Estimated by a model fitted to DFT

[estimated HSE06] 3C-SiC, Cl_C-N_C complex: pair binding energy for a Fermi level at the valence band's top = -1.35 eV
[ML-HSE06] alpha-Al2O3, nearest-neighbour pair of S on the O sublattice and one Co atom in an interstitial position: binding energy with the Fermi level at the valence band's top = -2.4 eV
[ML-HSE06] zinc-blende CdTe in F-43m, Ge on the Cd site paired with N at a Te site (remark: shallow levels aren't counted): +1/-1 transition level relative to the CBM (downward) = 0.46 eV
[estimated HSE06] monoclinic ZrO2 in P21/c, Lu at a site normally held by Zr as a nearest neighbour of Al on the Zr sublattice: reaction energy gain for Al_Zr(-1) + Lu_Zr(-1) → Al_Zr–Lu_Zr(-2) = 0.01 eV
[ML-estimated HSE06] 2H-MoS2 in P63/mmc, Ge on the Mo site beside Cu in place of one Mo atom: binding energy (attraction positive) for Cu_Mo(-2) + Ge_Mo(-1) → Cu_Mo–Ge_Mo(-3) = -0.18 eV
[ML-estimated HSE06] BN in F-43m, Mg on B's site next to Se on N's site (remark: shallow levels aren't counted): +2/+1 transition level relative to the CBM (downward) = 5.69 eV
[surrogate HSE06] diamond, Mg_C-Mn_C pair (remark: shallow levels aren't counted): 0/-1 charge-state transition energy above the VBM = 2.96 eV
[ML-HSE06] sinoite (Si2N2O), Li at a site normally held by Si and the C-on-O substitution on neighbouring sites: energy lowering upon pairing, C_O(0) + Li_Si(-1) → C_O–Li_Si(-1) = 2.47 eV
[surrogate HSE06] hafnon, HfSiO4, tellurium atom occupying an oxygen site beside scandium substituting for hafnium (remark: shallow levels aren't counted): 0/-1 thermodynamic level (from VBM) = 2.44 eV
[ML-r2SCAN] Ga2O3 in C2/m, interstitial Ni atoms, q = 0, β-phase: energy barrier for diffusion (excluding formation) = 0.37 eV
[ML-predicted HSE06] alpha-quartz GeO2, nearest-neighbor pair of a Te atom occupying an O site and S in place of one O atom: charge-conserving binding energy for S_O(+1) + Te_O(+1) → S_O–Te_O(+2) = 1.34 eV
[surrogate HSE06] monoclinic HfO2, C at a site normally held by O as a nearest neighbour of Ni at a site normally held by Hf (remark: shallow levels aren't counted): energy of the +1/0 transition above the valence band top = 3.28 eV